Surrogate-model predictions

Nb(110)–ReB₂(112̄0) interface by ML-r2SCAN+rVV10 (remark: this method has passed no lab check, and failed one on pairs that react) -> separation work 5.31 J m⁻²
Bi(0001)–BaF₂(110) interface by ML-r2SCAN+rVV10 (remark: this method failed a lab check: a work of adhesion's change between two substrates) -> separation work 0.2 J m⁻²
Pt(111)–B-ended MoB₂(0001) interface by ML-r2SCAN+rVV10 (remark: this method has passed no lab check, and failed one on pairs that react) -> separation work 3.52 J m⁻²
HfTe₂(0001) (P3̄m1)/RbAgO(110) (I4/mmm) by ML-r2SCAN+rVV10 (remark: this method failed a lab check: work of separation) -> ideal work of separation (W_sep) 0.36 J m⁻²
LiI(110) (Fm3̄m)/Tb₂O₂Te(103) (I4/mmm) by ML-r2SCAN+rVV10 -> ideal work of separation (W_sep) 0.55 J m⁻²
MgCu₂(111) (Fd3̄m)/BaF₂(110) (Fm3̄m) by ML-r2SCAN+rVV10 (remark: this method failed a lab check: work of separation) -> ideal work of separation (W_sep) 1.06 J m⁻²
InSb(111)A (F4̄3m)/PbBr₂(001) (Pnma) by ML-r2SCAN+rVV10 -> ideal work of separation (W_sep) 0.36 J m⁻²
Fe(110)–LiGaO₂(010) interface by ML-r2SCAN+rVV10 (remark: this method failed a lab check: a work of adhesion's change between two substrates) -> separation work 2.01 J m⁻²
Cu(111)–Zr-ended CaZrO₃(010) interface by ML-r2SCAN+rVV10 (remark: this method failed a lab check: a work of adhesion's change between two substrates) -> separation work 1.28 J m⁻²
CaSO₄(001) (Cmcm)/ZrGeO₄(112) (I4₁/a) by ML-r2SCAN+rVV10 -> ideal work of separation (W_sep) 0.92 J m⁻²
P63/mmc AuSn(0001) on P6322 Ni3N(10-11) by ML-r2SCAN+rVV10 -> ideal work of separation (W_sep) 3.2 J m⁻²
Ti₃Se₄(112̄0) (P6₃/m)/PaN(100) (Fm3̄m) by ML-r2SCAN+rVV10 -> ideal work of separation (W_sep) 1.3 J m⁻²
Hf₂Ge(101) (I4/mcm)/CaMg₂As₂(101̄1) (P3̄m1) by ML-r2SCAN+rVV10 (remark: this method failed a lab check: work of separation) -> ideal work of separation (W_sep) 1.44 J m⁻²
Hf(0001)–YF₃(010) interface by ML-r2SCAN+rVV10 (remark: this method failed a lab check: a work of adhesion's change between two substrates) -> separation work 0.8 J m⁻²
P-31m Ta2N(11-2-1) on R-3m MoB2(10-11) by ML-r2SCAN+rVV10 -> ideal work of separation (W_sep) 4.55 J m⁻²
ScPd₃(100) (Pm3̄m)/PdCoO₂(0001) (R3̄m) by ML-r2SCAN+rVV10 -> ideal work of separation (W_sep) 4.53 J m⁻²
InTe(111) (Fm3̄m)/PdHg(110) (P4/mmm) by ML-r2SCAN+rVV10 -> ideal work of separation (W_sep) 1.47 J m⁻²
LiTl(100) (Pm3̄m)/HfN(100) (Fm3̄m) by ML-r2SCAN+rVV10 -> ideal work of separation (W_sep) 1.31 J m⁻²
MoP(0001) (P6̄m2)/BaAu₂P₄(111) (Fddd) by ML-r2SCAN+rVV10 (remark: this method failed a lab check: work of separation) -> ideal work of separation (W_sep) 3.09 J m⁻²
Ca(111) (Fm3̄m)/Mo₂C(010) (Pbcn) by ML-r2SCAN+rVV10 -> ideal work of separation (W_sep) 2.78 J m⁻²
DyH₂(111) (Fm3̄m)/CaIr₂P₂(0001) (P3₂21) by ML-r2SCAN+rVV10 (remark: this method failed a lab check: work of separation) -> ideal work of separation (W_sep) 2.03 J m⁻²
R32 Ni3S2(21-31) on Fd-3m HfMo2(111) by ML-r2SCAN+rVV10 -> ideal work of separation (W_sep) 3.54 J m⁻²
Fd-3m PrPt2(100) on Fm-3m ThN(100) by ML-r2SCAN+rVV10 -> ideal work of separation (W_sep) 2.34 J m⁻²
TaMoN(001) (P4/nmm)/CuPN₂(101) (I4̄2d) by ML-r2SCAN+rVV10 (remark: this method failed a lab check: work of separation) -> ideal work of separation (W_sep) 2.02 J m⁻²
TiB₂(0001) (P6/mmm)/InSe(0001) (R3m) by ML-r2SCAN+rVV10 (remark: this method failed a lab check: work of separation) -> ideal work of separation (W_sep) 2.44 J m⁻²
Nb₅Se₄(110) (I4/m)/Ti(0001) (P6₃/mmc) by ML-r2SCAN+rVV10 -> ideal work of separation (W_sep) 2.7 J m⁻²
Cmc21 Sr2Nb2O7(010) on P-4m2 AlInAs2(112) [zincblende (110)] by ML-r2SCAN+rVV10 -> ideal work of separation (W_sep) 1 J m⁻²
NdPt₂(111) (Fd3̄m)/Mo₅Ge₃(101) (I4/mcm) by ML-r2SCAN+rVV10 -> ideal work of separation (W_sep) 3.54 J m⁻²
Pmc21 AlGaN2(100) [wurtzite (11-20)] on Cmc21 Bi2SiO5(100) by ML-r2SCAN+rVV10 -> ideal work of separation (W_sep) 3.38 J m⁻²
AcH₂(111) (Fm3̄m)/LaCu₂(101̄1) (P6/mmm) by ML-r2SCAN+rVV10 -> ideal work of separation (W_sep) 1.37 J m⁻²
Amm2 KNbO3(010) on P42/mnm SnO2(100) by ML-r2SCAN+rVV10 -> ideal work of separation (W_sep) 1.37 J m⁻²
BaI₂(001) (Pnma)/GeS(100) (Pnma) by ML-r2SCAN+rVV10 -> ideal work of separation (W_sep) 0.28 J m⁻²